Machine-learning estimates, not calculations

ML-estimated DFT-r2SCAN gives vacancy-assisted diffusion of substitutional silicon on gallium sites in GaSb (singly positive) a migration barrier of 1.88 eV. ML-predicted DFT-r2SCAN predicts that vacancy-assisted diffusion of substitutional zirconium on beryllium sites in wurtzite BeO (doubly negative) has a migration barrier of 2.39 eV. surrogate DFT-HSE06 gives interstitial scandium diffusion in corundum Al2O3 (triply positive) a migration barrier of 3.59 eV. surrogate DFT-r2SCAN gives interstitial zirconium diffusion in rhombohedral YOF (net charge +4) a migration barrier of 2.36 eV. ML-estimated DFT-r2SCAN gives interstitial palladium diffusion in tetragonal ZrO2 (doubly positive) a migration barrier of 2.21 eV. ML-predicted DFT-r2SCAN gives W migration by the interstitial mechanism in GaP in F-43m (zinc-blende, charge +2) a migration barrier of 1.37 eV. surrogate DFT-r2SCAN predicts that S migration by the vacancy mechanism in ZnSe in F-43m (zinc-blende, on Se's site, paired with a vacancy of Se, charge +1) has a migration barrier of 1.92 eV. estimated DFT-r2SCAN gives interstitial cobalt diffusion in garnet Y3Al5O12 (doubly positive) a migration barrier of 0.71 eV.